Within ML-DFT (r2SCAN), CaSc3Pd4 (Immm) is found to have a shear modulus of elasticity of 32.8 GPa.
Within ML-DFT (r2SCAN), Co$_{6}$NbTe$_{4}$ (P4/mmm, no. 123) is found to have a shear modulus of elasticity of 25.8 GPa.
Within ML-r²SCAN+rVV10, V4Se9Br4 (P3m1) is found to have a shear modulus of elasticity of 11.7 GPa.
SrCdF4 (I41/amd) was studied in ML-DFT (r2SCAN), where its shear modulus of elasticity equals 30.4 GPa.